Formula; Symmetry; Functional; Predicted offset of the absorption onset above the band gap [eV]
CsK2Ca2Br7; C2; ML-r2SCAN+rVV10 shifted to the HSE06 gap; 0.119
WMnCeBaO6; R3m, No. 160; ML-r2SCAN+U shifted to the HSE06 gap; 0.168